Sc4Tl3V3W6O33 in R3 was studied in ML-r2SCAN+rVV10, where its electron effective mass equals 9 m_e.
The As(Si) defect in SiC in P6_3mc, #186 was studied in ML-r2SCAN with HSE06 band edges (remark: further charges may be stable), where its transition level above valence band (+1/0) equals 2.9 eV.